Estimated by a model fitted to DFT

ML-r2SCAN+rVV10 run on PrMg2(110) [Fd-3m] on a LaLuO3(001) [Pnma] substrate (remark: this method failed a lab check: work of separation) finished: separation work = 1.75 J/m2
ML-r2SCAN+rVV10 run on SrTl(110) [Pm-3m] on a HfRu(110) [Pm-3m] substrate finished: separation work = 2.24 J/m2
ML-r2SCAN+rVV10 run on SrNbO3(010) [Pnma] on a PtSn(10-10) [P63/mmc] substrate finished: separation work = 1.54 J/m2
ML-r2SCAN+rVV10 run on CoGe(001) [C2/m] on a TiIr3(100) [Pm-3m] substrate finished: separation work = 4.87 J/m2
ML-r2SCAN+rVV10 run on Fm-3m KF(100) on I4/mcm Ba3SiO5(001) finished: separation work = 0.42 J/m2
ML-r2SCAN+rVV10 run on Tm(0001) [P63/mmc] on a Cu3Au(111) [Pm-3m] substrate finished: separation work = 3.36 J/m2
ML-r2SCAN+rVV10 run on LuPd(110) [Pm-3m] on a TlBr(100) [Pm-3m] substrate (remark: this method failed a lab check: work of separation) finished: separation work = 0.86 J/m2
ML-r2SCAN+rVV10 run on I-42d CuInSe2(103) on Pnnm FeAs2(010) finished: separation work = 0.9 J/m2
ML-r2SCAN+rVV10 run on Pb(111) on MoO2(−101) (tugarinovite structure) (remark: this method has passed no lab check, and failed one on pairs that react) finished: ideal work of separation (W_sep) = 0.57 J/m2
ML-r2SCAN+rVV10 run on BaZrN2(001) [P4/nmm] on a Cs2TeCl6(110) [Fm-3m] substrate finished: separation work = 0.51 J/m2
ML-r2SCAN+rVV10 run on WP2(010) [Cmc21] on a NiB(111) [Cmcm] substrate finished: separation work = 1.64 J/m2
ML-r2SCAN+rVV10 run on Ac(100) [Fm-3m] on a SiSe2(010) [Ibam] substrate (remark: this method failed a lab check: work of separation) finished: separation work = 1.22 J/m2
ML-r2SCAN+rVV10 run on LaPt2(100) [Fd-3m] on a LiCl(100) [Fm-3m] substrate (remark: this method failed a lab check: work of separation) finished: separation work = 0.79 J/m2
ML-r2SCAN+rVV10 run on Pm-3m RuAl(110) on P-3m1 Ti2O(01-11) finished: separation work = 3.86 J/m2
ML-r2SCAN+rVV10 run on Ca(001) on TiSi2(001) (C54 structure) (remark: this method has passed no lab check, and failed one on pairs that react) finished: ideal work of separation (W_sep) = 1.72 J/m2
ML-r2SCAN+rVV10 run on Rh2P(100) [Fm-3m] on a C(0001) [P63/mmc] substrate finished: separation work = 1.28 J/m2